# Properties predicted by machine learning for materials that may not exist (not first-principles results)

When K2LiVO4 (C2/m) is calculated with ML-r2SCAN, the static dielectric constant is 7.6.

When a rhombohedral BaTiO₃(112̄0)/Bi₃Se₄(0001) junction is calculated with ML-r²SCAN+rVV10 (remark: this method failed a lab check), the work of separation is 0.41 J/m².

We ran ML-r²SCAN+rVV10 on C₉₇Si₃ glass (density 3.193 g/cm³) (remark: a learned potential made the glass) and found that its Young's modulus is 682 GPa.

When orthorhombic IVZr₂N₄ (Imma) is calculated with ML-HSE06, the estimated band gap is 1.06 eV.

When RbYS₂(101̄4) deposited on rhombohedral Al₂O₃(011̄2) is calculated with ML-r²SCAN+rVV10 with HSE06 band edges, the valence offset (film less substrate) is 2.23 eV.

We ran ML-r2SCAN on orthorhombic In₂Sc₆YCa₆Ba (Amm2) and found that its plasma frequency is 1.40 eV.

When MgB₂ deposited on Ge(110) is calculated with ML-r²SCAN with HSE06 band edges (remark: this method failed a lab check), the electron barrier is 0.54 eV.

When rhombohedral Zn₈Zr₃Sc (R3m) is calculated with ML-r2SCAN, the plasma frequency is 3.16 eV.

When hexagonal Al₄SiC₂ (P6₃/mmc) is calculated with ML-r2SCAN, the estimated band gap is 0.00 eV.

We ran ML-r2SCAN on amorphous Co58B29Hf13 (remark: a learned potential made the glass) and found that its formation energy is -0.17 eV/atom.

When TlFeTe2 (I-42d) is calculated with ML-r²SCAN+rVV10, the formation energy is -0.10 eV/atom.

When the B_Ni + Ni_B antisite pair in monoclinic NiB₃ (P2₁) (charge: 0) is calculated with ML-r2SCAN, the energy to exchange two nearby atoms is 2.24 eV.

We ran ML-r2SCAN on monoclinic CeKAs₂S₆ (P2₁) and found that its static dielectric constant is 10.6.

We ran ML-r²SCAN+rVV10 on Pnma YAlO3(100) on P6422 TaSi2(0001) (remark: this method failed a lab check) and found that its work of separation is 1.91 J/m².

When monoclinic IrAg₃I₂F₆ (C2/m) is calculated with ML-r²SCAN+U+rVV10, the formation energy is -1.19 eV/atom.

When tetragonal Ag₂YbSi₂ (I4/mmm) is calculated with ML-r2SCAN, the resistivity at 300 K is 9.1 μΩ cm.

When YZn12 on Ge(001) is calculated with ML-r2SCAN, the interface energy is 0.76 J/m².

When orthorhombic YSb₅O₁₂ (Pmna) is calculated with ML-r2SCAN, the electronic permittivity by r2SCAN is 4.43.

We ran ML-r²SCAN+rVV10 on a Nb₄AlC₃(0001)/hexagonal CdS(0001)B junction, coincidence cell 4 (remark: this method failed a lab check) and found that its work of separation is 2.87 J/m².

We ran ML-r2SCAN on CaCoC (P21/c) and found that its estimated band gap is 0.00 eV.

We ran ML-rev-vdW-DF2 on orthorhombic CeTl₂F₆ (Immm) and found that its formation energy is -2.96 eV/atom.

We ran ML-HSE06 on rhombohedral CrAl₃Zn₂O₈ (R3̄m) and found that its estimated band gap is 5.23 eV.

We ran ML-r2SCAN on the (010) monoclinic Ni₇CuYK₂₁S₁₆ surface (Pm) and found that its ionization potential is 2.17 eV.

We ran ML-r²SCAN+rVV10 on amorphous Si60Al32P8 oxide (remark: a learned potential made the glass) and found that its formation energy is -2.96 eV/atom.